# Approximate values from a learned model for real and hypothetical materials (not first-principles results)

[ML-r²SCAN] orthorhombic Hf₂Zr₃Rh₃ in No. 71: B/G = 3.37
[ML-r²SCAN+rVV10] tetragonal IrO₂(110)/cubic Co₂FeAl(111) junction: work function difference (IrO₂ minus Co₂FeAl) = 2.09 eV